Machine-learning estimates, not calculations

crystal  symmetry  case  theory  pairing energy ((vanadium(C)-Vac(Si))′′′ from vanadium(C)′ + Vac(Si)′′, positive means attraction) [eV]
4H-SiC  P63mc  vanadium (V, which isn't a vacancy) on C's site next to a vacancy of Si  ML-estimated HSE06  4.58